## AgCl(100)/Ag₅SbS₄(110)
ML-r2SCAN+rVV10 with HSE06 band edges results
valence band offset ΔEv (positive if lower in Ag₅SbS₄): -0.18 eV

## orthorhombic Cu₂MgSnS₄ (copper magnesium tin sulfide) (#31)
ML-r²SCAN results
direction-averaged coefficient of linear thermal expansion (CLTE) at room temperature: 9.3 ppm/K

## tetragonal PrOI (#129)
ML-r²SCAN results
optical dielectric constant: 4.49

## orthorhombic AsS₅ (#63)
ML-HSE results
predicted bandgap energy: 0.00 eV

## tetragonal KCu₂Te₂ (potassium copper telluride) (#139)
ML-r²SCAN results
predicted bandgap energy: 0.00 eV

## orthorhombic In-Sn compound In₃Sn₅ (#63), (001)-oriented surface
ML-r²SCAN results
γ_surf: 0.33 J/m2

## melt-quenched amorphous Ag-Ge-Sb (29 at.% Ge and 29 at.% Sb, balance Ag)
ML-r2SCAN+rVV10 results
remark: a learned potential made the glass
formation energy: 0.23 eV per atom

## ZrAl₃(001) on top of Ba₂ZnAs₂(110)
ML-r2SCAN+rVV10 with HSE06 band edges results
remark: this method failed a lab check
electron injection barrier: 0.44 eV

## Ce4OsCl3Br2 (C2/m)
ML-r2SCAN+U results
E_f: -1.83 eV per atom

## C15H16N2O (Cc)
ML-r²SCAN results
optical dielectric constant: 2.87

## monoclinic K₃NaBi₂O₈ (potassium sodium bismuth oxide) (#11)
ML-r²SCAN results
remark: without LO-TO splitting
highest optical phonon frequency at Γ: 762 1/cm

## rhombohedral AgScOS (#166)
ML-r2SCAN+rVV10 results
me*: 0.62 m₀

## TlNO2 (P3121)
ML-HSE06, on the structure from r2SCAN+U results
optical dielectric constant: 3.80

## orthorhombic Ga₅Sb₃Te₃ (#25)
ML-r2SCAN+rVV10 results
predicted bandgap energy: 0.33 eV

## orthorhombic Ba-Zn-Bi compound Ba₂ZnBi₂ (#72), temperature: 300
ML-r2SCAN+rVV10 results
isotopically pure average lattice thermal conductivity at room temperature (r2SCAN, BTE): 1.38 W/mK

## tetragonal Sc₂Ni₂SnTe (scandium nickel tin telluride) (#122)
ML-r2SCAN+rVV10 results
me*: 0.74 m₀